Dy3CuGeS7 in P63, Ge vacancy | ML-HSE06 (remark: further charges may be stable; 4f levels left out) | (1+/0) level relative to the valence band maximum 1.1 eV
In₂Sn₂O₅ in #13, vacant O site | ML-HSE06 (remark: further charges may be stable) | (1+/0) level relative to the valence band maximum 0.8 eV
ZrTiO4 in P-1, Zn on Zr's site | ML-r2SCAN with HSE06 band edges (remark: further charges may be stable) | (1+/0) level relative to the valence band maximum 1.0 eV
AgVO3·H2O in Pnma, F on O's site | ML-r2SCAN+rVV10 with HSE06 band edges (remark: further charges may be stable) | (1+/0) level relative to the valence band maximum 1.9 eV